A fitted model's guesses for materials that may not exist (not first-principles results).

[ML-r²SCAN] Ti2BaSe5 (P-3m1), V_Ti (q = 0) defect, Ti-rich limit: formation energy E_f = 5.1 eV
[ML-r2SCAN+rVV10 with HSE06 band edges] Pca21 Bi2MoO6(110) on F-43m BeS(100): VBM of the film relative to the substrate = -1.6 eV
[ML-r2SCAN+rVV10] ML WSSe (Se side down) contacted by ZrSiTe: rigid work of separation = 0.3 J m⁻²
[ML-r2SCAN with HSE06's shift] non-crystalline silicon tantalum oxynitride (Ta/(Si+Ta) = 0.08, N/(N+O) = 0.24) (remark: a learned potential made the glass; this method failed a lab check): estimated optical gap E_opt from Tauc extrapolation = 4.4 eV
[ML-r2SCAN+rVV10] Pt20Sb7 (R-3), (12-32) surface: work function Φ = 5.0 eV
[ML-r²SCAN] AgPdSr2 (P2_1/m): ΔHf = -0.5 eV atom⁻¹
[ML-r2SCAN with HSE06 band edges] Ca2BiVO6 (Cmc21), Si on V's site (remark: further charges may be stable): ε(0/-1) − Ev = 0.9 eV
[ML-r2SCAN+U] La3Cr3In2Pb2O15 (Pnma), at 300 K: lattice thermal conductivity κ_pure of isotopically pure material = 2.1 W m-1 K-1
[an ML model of a dielectric-dependent hybrid + spin-orbit coupling] Sr0.5Pb0.5HfO3/Na0.5Ag0.5TaO3 on NdScO3(001) (remark: this method failed a lab check): VBM of the first layer relative to the second layer = 0.5 eV
[ML-r2SCAN+rVV10 with HSE06 band edges] ordered In0.75Ga0.25As (P-43m), Ce_In defect, under the most favorable growth conditions for the defect (remark: further charges may be stable): formation energy with the Fermi level at midgap = 2.2 eV
[ML-r2SCAN with HSE06 band edges] germanium (P6_3/mmc), P_Ge defect (remark: further charges may be stable): ε(+1/0) − Ev = 0.5 eV
[ML-r2SCAN+rVV10] Pnma SnS(100) on Fm-3m Cs2ZrCl6(111) (remark: this method failed a lab check): work per unit area to separate the interface into two free surfaces = 0.2 J m⁻²
[ML-r2SCAN and r2SCAN+rVV10] NaPu2F7 (R-3m): static εr = 10
[ML-r²SCAN] Pt3Cu2RhLa4HI (P3m1): bulk elastic modulus = 67 GPa
[ML-r2SCAN+rVV10 with HSE06 band edges] In (101) on a Bi4Si3O12 (110) substrate (remark: this method failed a lab check): Schottky barrier height for electrons = 1.9 eV
[ML-HSE06 + spin-orbit coupling] Ga0.4375In0.5625As/AlSb heterostructure (substrate: In0.425Ga0.575As(001)) (remark: this method failed a lab check): VBM of the first layer relative to the second layer = -0.5 eV
[ML-r2SCAN+rVV10] Ca(111) on S-ended Ti2SC(0001) (211 MAX structure) (remark: this method failed a lab check): reversible work per unit area to separate the interface into two free surfaces = 2.5 J m⁻²
[ML-r2SCAN+rVV10 with HSE06 band edges] Li (110) on top of ThO2 (110) (fluorite structure): Schottky barrier height for electrons = 1.6 eV
[ML-r2SCAN, quasi-harmonic to first order] Be3Mg4SeS6 (Pmc2_1): direction-averaged linear expansion coefficient αL(300 K) computed with the r2SCAN functional = 7 10⁻⁶/K
[ML-r2SCAN+rVV10] Pt(001) on LaPO4(001) (monazite structure) (remark: this method failed a lab check): reversible work per unit area to separate the interface into two free surfaces = 0.9 J m⁻²
[ML-r²SCAN] Ni4TiZr2P4 (Pm): bulk elastic modulus = 173 GPa
[ML-r²SCAN] Al4CuYGe2 (R-3m) (remark: without LO-TO splitting): highest phonon wavenumber at q = 0 (without LO–TO splitting) = 339 cm⁻¹
[ML-r²SCAN] amorphous Sb71Mg16Al13 oxynitride with 19% N (remark: a learned potential made the glass): energy of formation = -1.7 eV atom⁻¹
[ML-r2SCAN+rVV10] Al3Sc (111) on top of HfO2 (101) (tetragonal zirconia structure) (remark: this method failed a lab check): reversible work per unit area to separate the interface into two free surfaces = 1.2 J m⁻²
[ML-r2SCAN+rVV10] Sn2Zn2Yb (P-3m1): estimated band-gap energy = 0.0 eV
[ML-r²SCAN] Co7Si8Ni7Ir6 (P4mm), (110) surface plane: surface formation energy = 2.1 J m⁻²
[ML-HSE06] Co7Fe7Ga6 (P4/n): estimated band-gap energy = 0.0 eV
[ML-HSE06] titanium(IV) oxide (C2/m), H_i defect (remark: further charges may be stable): ε(+1/0) − Ev = 3.9 eV
[ML-r²SCAN] RhHf2As (P2_1/m): bulk elastic modulus = 160 GPa
[ML-r²SCAN] non-crystalline Si0.85Sc0.15O1.93 (remark: a learned potential made the glass): energy of formation = -3.0 eV atom⁻¹
[ML-HSE06 + spin-orbit coupling] In0.25Ga0.75As0.625P0.375/In0.5Ga0.5As0.6875P0.3125 heterostructure (substrate: In0.0625Al0.9375P(001)) (remark: this method failed a lab check): VBM of the first layer relative to the second layer = -0.1 eV
[ML-r²SCAN] ordered Ga1.25Al0.75Se3 (R3m) (remark: without LO-TO splitting): highest phonon wavenumber at q = 0 (without LO–TO splitting) = 380 cm⁻¹